Within ML-r2SCAN meta-GGA, WMn2Pd9 (P4/mmm) is found to have a sound velocity vT (shear mode) of 2.5 km s⁻¹.
Within ML-r²SCAN+rVV10, Zr7TaW7Se29 (P21/m) is found to have a CIE L* of 67.
Within ML-r2SCAN meta-GGA, CuGa8(BF4)7F4 (P1) is found to have a peak electromechanical coupling k² of the shear thickness mode of 9 %.
Na3AgCu4O8 (P2/m) was studied in ML-r²SCAN+U, where its ferromagnetic stabilization energy relative to the lowest competing magnetic order equals -4 meV per magnetic atom.
Within ML-r²SCAN+rVV10, KInS3 (P-1) is found to have an energy of cohesion of 3.4 eV/atom.
Within ML-DD-r²SCANH with spin-orbit coupling, ordered Cd0.5Zn0.5Se (Pna2_1) is found to have a DD-r2SCANH minimum direct gap minus fundamental gap of 0.00 eV.
Within ML-r²SCAN+rVV10, the WN(0001) [P-6m2]/SnO(001) [P4/nmm] interface is found to have a shortest interatomic distance across the interface of 2.6 Å.
Within ML-r²SCAN+U, Ag2PdB2 (P2) is found to have a magnetization M of 0.00 Bohr magnetons per atom.
Within ML-r²SCAN and r²SCAN+rVV10, Sc4Be3Zn9As12 (Ima2) is found to have a birefringence of 0.18.
Cs6Ti6Mn3Ga4Po2Se26 (P1) was studied in ML-r²SCAN+rVV10, where its splitting between the top valence band and the next same-spin band equals 0.05 eV.
Within ML-r²SCAN+rVV10 shifted to the HSE06 gap, RuBi4O4F6 (P-1) is found to have a n∞ of 2.2.
Within ML-r2SCAN meta-GGA, Mn6Co4As7 (P-62m) is found to have a V/N of 15 Å3/atom.